Predictions of a model fitted to DFT for possibly hypothetical materials (not simulated directly).

crystal & symmetry & functional & remark & result \\
\hline
Ca3Ge2 & P4_2/mnm, #136 & ML-r²SCAN & - & imaginary part of the interband dielectric function at 0.75 eV 10.3 \\
Na2Cd2Te2S & C2/m, #12 & ML-r2SCAN with spin–orbit coupling & - & r2SCAN+SOC band gap 1.69 eV \\
Zr3Ru2Ag & P4/mmm, #123 & ML-r²SCAN & - & reflectivity at the bottom of the spectral dip 42.1 % \\
interface between Mo(110) and Hf-terminated SrHfO3(010) & - & ML-r2SCAN+rVV10 & this method failed a lab check & wetting angle 119 ° \\
Ca3Mg2Cu2Sb4 & P-3m1 & ML-r2SCAN+rVV10 & - & T_Debye 307 K \\
CoAg9Ge6Ru2 & Pmc2_1, #26 & ML-r²SCAN & - & predicted band gap with SOC 0.00 eV \\
Pb2HfPoO6 & R-3, #148 & ML-r²SCAN & - & predicted minimum direct band gap with spin-orbit coupling 2.03 eV \\
Hf2MnGe2 & C2/m, #12 & ML-r²SCAN & - & largest on-site spin moment (sphere-integrated) 3.00 μ_B \\
Sc6Be4SiSb3P4 & C2/m, #12 & ML-r²SCAN & - & hydrostatic bulk modulus 87 GPa \\
Mg6Pd2Ag & P-3m1 & ML-r²SCAN & - & rms band velocity at the Fermi level 10.1 ×10⁵ m/s \\
NaBa3Pd3Si20 & Pm-3n, #223 & ML-r²SCAN & - & solar-weighted absorptance of an optically thick sample 50.0 % \\
MgZnAg2Au4 & P3m1, #156 & ML-r²SCAN & - & ρλ along the worst axis 12.7 ×10⁻¹⁶ Ω m² \\